Machine-learning estimates for materials that may not exist:

monoclinic Zr<sub>42</sub>Sr<sub>3</sub>As<sub>14</sub>P<sub>8</sub> (P2<sub>1</sub>/c) by ML-HSE06 -> estimated E<sub>gap</sub> 0.00 eV
W<sub>24.43</sub>Si<sub>0.76</sub>O<sub>74.81</sub> glass by ML-r²SCAN (remark: a learned potential made the glass) -> static dielectric constant 12.0
(0001) rhombohedral ordered Mg<sub>0.125</sub>Zn<sub>0.625</sub>Cd<sub>1.875</sub>Hg<sub>0.375</sub>Be<sub>2</sub>S<sub>5</sub> surface (R3m), from the bulk band edges by ML-r2SCAN+rVV10 -> ionisation energy 5.75 eV
Y4FeGe2Rh10 (P-3m1) by ML-r2SCAN, from the Fermi surface -> mean plasma energy ħω_p 2.60 eV
orthorhombic Y<sub>16</sub>Si<sub>31</sub>P (Fmm2) by ML-r²SCAN -> Drude plasma frequency 2.82 eV
double perovskite PtZnLa<sub>2</sub>O<sub>6</sub>, Pt-on-Zn antisite by ML-HSE06 (remark: further charges may be stable) -> transition level ε(+/0) measured from the VBM 2.10 eV
Ti4P3 on 6H-SiC(000-1) by ML-r²SCAN -> interfacial energy σ 2.03 J/m2
1L-WSSe (Se side down) in contact with Au (111) by ML-r2SCAN+rVV10 with HSE06 band edges (remark: this method failed a lab check) -> electron injection barrier 1.15 eV
(010) orthorhombic Hf<sub>2</sub>AgTeO<sub>8</sub> surface (Cmmm) by ML-r²SCAN -> surface formation energy 0.80 J/m2
AlCrO4F (Pnna) by ML-HSE06 -> estimated E<sub>gap</sub> 3.87 eV
tetragonal InCdCuSe<sub>3</sub> (I-42d) by ML-r2SCAN+rVV10 -> hole mass 0.87 m₀
a-SiO<sub>2</sub>/a-HfO<sub>2</sub> interface with Zr–Ca oxide interlayer (cation ratio 75:25) by ML-r²SCAN (remark: a learned potential made the glass; this method failed a lab check; the HfO2 is largely crystalline) -> threshold voltage shift ΔV<sub>th</sub> -0.299 V
RuSc on amorphous Al2O3 with 4.5 O/nm² between them by ML-r²SCAN (remark: a learned potential made the glass) -> work of separation W<sub>sep</sub> without relaxation 3.35 J/m2
monoclinic GaZn<sub>5</sub>Au<sub>6</sub> (C2/m) by ML-r²SCAN -> shear elastic modulus 20.7 GPa
NpHfN2Te (P21/m) by ML-r²SCAN -> static dielectric constant κ 24.5
Pnma NaMgF3(001) on P63/mmc MoSe2(0001) by ML-r2SCAN+rVV10 with HSE06 band edges -> valence band offset of NaMgF<sub>3</sub> with respect to MoSe<sub>2</sub> -4.81 eV